ML-r²SCAN+U gives Gd2V2O7 (space group P-1) an electron effective mass of 10.0 m₀.

ML-r²SCAN+rVV10 gives C7H14CuN4S2 (space group P1) an electron effective mass of 21.7 m₀.

ML-r²SCAN+rVV10 gives (CNS3H)(AsF6) (space group P-1) an electron effective mass of 9.1 m₀.

ML-DFT (r2SCAN) predicts that NaAsWO6 (space group P-31c) has an electron effective mass of 0.89 m₀.

ML-r²SCAN+rVV10 gives H31C25N11O11 (space group P-1) an electron effective mass of 12.4 m₀.

ML-DFT (r2SCAN) gives Ba2NpTiO6 (space group Fm-3m) an electron effective mass of 2.35 m₀.

ML-r²SCAN+rVV10 gives N3H8S2 (space group P2_1/c) an electron effective mass of 0.83 m₀.

ML-r²SCAN+rVV10 predicts that YCuTe2 (space group P-421m) has an electron effective mass of 0.46 m₀.

ML-r²SCAN+rVV10 predicts that K4Pt5I6Cl12 (space group P1) has an electron effective mass of 1.27 m₀.

ML-r²SCAN+rVV10 predicts that TlZnInCl6 (space group P312) has an electron effective mass of 0.98 m₀.

ML-DFT (r2SCAN) gives Zr5Nb2O12 (space group C2/m) an electron effective mass of 2.57 m₀.

ML-r²SCAN+U predicts that Ga3BiO4Cl4 (space group Pmm2) has an electron effective mass of 0.60 m₀.

ML-DFT (r2SCAN) gives ScAlSbPO8 (space group I-4m2) an electron effective mass of 0.54 m₀.

ML-DFT (r2SCAN) predicts that AmReO9 (space group P2_1/c) has an electron effective mass of 19.9 m₀.

ML-DFT (r2SCAN) gives C13H13N5O (space group P-1) an electron effective mass of 6.5 m₀.

ML-r²SCAN+rVV10 gives K2CdH2Cl2 (space group I4/mmm) an electron effective mass of 0.53 m₀.